{"compound": "P63/mmc Mo2GaC(10-10)/P4mm BaTiO3(100)", "method": "ML-r²SCAN+rVV10 with HSE06 band edges", "remark": "this method failed a lab check", "Ec − EF at the interface [eV]": 0.18}
{"compound": "P63/mmc Zr(0001) on Amm2 KNbO3(010)", "method": "ML-r²SCAN+rVV10 with HSE06 band edges", "remark": "this method failed a lab check", "Ec − EF at the interface [eV]": -0.17}
{"compound": "P-3m1 PtSe2(0001)/I41/amd In2S3(001)", "method": "ML-r²SCAN+rVV10 with HSE06 band edges", "remark": "this method failed a lab check", "Ec − EF at the interface [eV]": 0.48}
{"compound": "P63/mmc Ti3Al(10-10)/Fm-3m LuN(100)", "method": "ML-r²SCAN+rVV10 with HSE06 band edges", "remark": "this method failed a lab check", "Ec − EF at the interface [eV]": -0.15}
{"compound": "Fm-3m Al(100)/Cmcm Ca3VN3(010)", "method": "ML-r²SCAN+rVV10 with HSE06 band edges", "remark": "this method failed a lab check", "Ec − EF at the interface [eV]": 0.71}
{"compound": "P63/mmc Cr2AlC(0001)/C2/c ZrMo2O8(001)", "method": "ML-r²SCAN+rVV10 with HSE06 band edges", "remark": "this method failed a lab check", "Ec − EF at the interface [eV]": 0.51}
{"compound": "Fd-3m TiW(111) [bcc (111)]/P2/c LuTaO4(010)", "method": "ML-r²SCAN+rVV10 with HSE06 band edges", "remark": "this method failed a lab check", "Ec − EF at the interface [eV]": 0.90}
{"compound": "I4/mmm In(101) on I4/mmm Sr2TiO4(001), fit 2", "method": "ML-r²SCAN+rVV10 with HSE06 band edges", "remark": "this method failed a lab check", "Ec − EF at the interface [eV]": 0.37}
{"compound": "P-6m2 MoP(10-10) on P63/mmc InSe(0001)", "method": "ML-r²SCAN+rVV10 with HSE06 band edges", "remark": "this method failed a lab check", "Ec − EF at the interface [eV]": 0.54}
{"compound": "Im-3m Na(100) on R-3m TlErS2(0001), fit 2", "method": "ML-r²SCAN+rVV10 with HSE06 band edges", "remark": "this method failed a lab check; 4f levels left out", "Ec − EF at the interface [eV]": 0.31}
{"compound": "Fm-3m Al(110)/R3c Ag3AsS3(11-20)", "method": "ML-r²SCAN+rVV10 with HSE06 band edges", "remark": "this method failed a lab check", "Ec − EF at the interface [eV]": 0.98}
{"compound": "Pbcn FeAl3Si2(001)/I-42d CuAlTe2(001)", "method": "ML-r²SCAN+rVV10 with HSE06 band edges", "remark": "this method failed a lab check", "Ec − EF at the interface [eV]": 1.68}
{"compound": "Fm-3m YP(100)/P4/nmm SnO(001)", "method": "ML-r²SCAN+rVV10 with HSE06 band edges", "remark": "this method failed a lab check", "Ec − EF at the interface [eV]": -0.09}
{"compound": "Fm-3m VH2(111)/I41/amd HfSiO4(100), fit 2", "method": "ML-r²SCAN+rVV10 with HSE06 band edges", "remark": "this method failed a lab check", "Ec − EF at the interface [eV]": 2.56}
{"compound": "P63/mmc La(0001)/R3m InSe(0001), fit 2", "method": "ML-r²SCAN+rVV10 with HSE06 band edges", "remark": "this method failed a lab check", "Ec − EF at the interface [eV]": 0.68}
{"compound": "P4/mmm TiAl(110)/Fm-3m NaH(100)", "method": "ML-r²SCAN+rVV10 with HSE06 band edges", "remark": "this method failed a lab check", "Ec − EF at the interface [eV]": 1.19}